Surrogate-model predictions

{"formula": "PbBr2(100) covered by B(01-12)", "xc": "ML-predicted r²SCAN+rVV10", "ideal work of separation (W_sep) [J/m2]": 1.52}
{"formula": "Fe3O4(100) covered by Ag2F(10-10)", "xc": "ML-predicted r²SCAN+rVV10", "ideal work of separation (W_sep) [J/m2]": 1.75}
{"formula": "Cu2HgGeS4(001) covered by Ba3GeO(010)", "xc": "ML-predicted r²SCAN+rVV10", "ideal work of separation (W_sep) [J/m2]": 1.04}
{"formula": "MoP2(010) covered by Hf3AlN(021)", "xc": "ML-predicted r²SCAN+rVV10", "ideal work of separation (W_sep) [J/m2]": 3.83}